Machine-learning estimates, not calculations

formula & symmetry & case & theory & remark & result \\
\hline
4H-SiC & P63mc & 1NN complex of F occupying one Si site with interstitial F & ML-HSE06 & - & binding energy (positive if they attract) (between neutral defects) 4.79 eV \\
ferroelectric orthorhombic HfO2 & - & scandium on the hafnium site beside arsenic replacing a hafnium atom & estimated HSE06 & shallow levels aren't counted & thermodynamic -2/-4 level above the valence band 4.99 eV \\
theta-Al2O3 & - & nearest-neighbour pair of the Fe_i defect and the Ge_Al substitutional defect & surrogate HSE06 & - & energy gain upon Ge_Al(-1) + Fe_i(0) → Ge_Al–Fe_i(-1) 0.63 eV \\
α-quartz SiO2 & - & B_Si-Be_Si complex & estimated HSE06 & - & energy gain upon B_Si(0) + Be_Si(0) → B_Si–Be_Si(0) 1.76 eV \\